* interface of In0.375Al0.25Ga0.375N with AlGaN (18.75% Al), (10−10) orientation, at the in-plane lattice constant of Al0.3125Ga0.6875N: ML-HSE06 with spin–orbit coupling (remark: this method failed a lab check) ΔEv (In0.375Al0.25Ga0.375N relative to Al0.1875Ga0.8125N) 0.35 eV
* Si/Al0.5Ga0.5As0.375P0.625 on Si0.75Ge0.25(110): ML-HSE06 with spin–orbit coupling (remark: this method failed a lab check) ΔEv (Si relative to Al0.5Ga0.5As0.375P0.625) 0.23 eV
* AlAs0.6875P0.3125/Si0.75Ge0.25 on GaAs(001): ML-HSE06 with spin–orbit coupling (remark: this method failed a lab check) ΔEv (AlAs0.6875P0.3125 relative to Si0.75Ge0.25) -0.73 eV
* interface of AlGaN (25% Al) with In0.0625Al0.8125Ga0.125N, (10−10) orientation, at the in-plane lattice constant of In0.125Al0.875N: ML-HSE06 with spin–orbit coupling (remark: this method failed a lab check) ΔEv (Al0.25Ga0.75N relative to In0.0625Al0.8125Ga0.125N) 0.37 eV